Estimates from a network trained on simulations (not calculations).

HfRh3 (space group Pm-3m, cubic) by ML-r2SCAN -> vib. free energy (600 K) -162 meV per atom
TlYP2S6 (space group P21) by ML-r2SCAN+rVV10 -> vib. free energy (600 K) -128 meV per atom
GaH3Li2Mo4O16 (space group P-1, triclinic) by ML-r2SCAN -> vib. free energy (600 K) -5 meV per atom
BaYCuTe2O (space group Cmcm) by ML-r2SCAN+rVV10 -> vib. free energy (600 K) -189 meV per atom
Gd2O7V2 (space group Fd-3m, cubic) by ML-r2SCAN+U -> vib. free energy (600 K) -65 meV per atom
GeScSe3 (space group R-3, rhombohedral) by ML-r2SCAN+rVV10 -> vib. free energy (600 K) -163 meV per atom
GdLuO4Sr5Te4 (space group P2_1, monoclinic) by ML-r2SCAN -> vib. free energy (600 K) -171 meV per atom
Bi2FO13P3Pr2 (space group P4/mmm, tetragonal) by ML-r2SCAN -> vib. free energy (600 K) -42 meV per atom
tin selenide (SnSe) (space group Fm-3m, cubic) by ML-r2SCAN+rVV10 -> vib. free energy (600 K) -252 meV per atom
In2CuSi6Ni3 (space group P2/m) by ML-r2SCAN -> vib. free energy (600 K) -109 meV per atom
As4CaLa (space group I-4m2, tetragonal) by ML-r2SCAN+rVV10 -> vib. free energy (600 K) -190 meV per atom
LaO6SbTi (space group P312, trigonal) by ML-r2SCAN+U -> vib. free energy (600 K) -47 meV per atom
As2CuSb3Se2 (space group P-4m2, tetragonal) by ML-r2SCAN -> vib. free energy (600 K) -210 meV per atom
mercury(II) cyanamide (HgCN2) (space group R-3m, rhombohedral) by ML-r2SCAN -> vib. free energy (600 K) -51 meV per atom
As4BaEu (space group Pm, monoclinic) by ML-r2SCAN+rVV10 -> vib. free energy (600 K) -206 meV per atom
BaCu2Ga2 (space group P4/nmm, tetragonal) by ML-r2SCAN -> vib. free energy (600 K) -211 meV per atom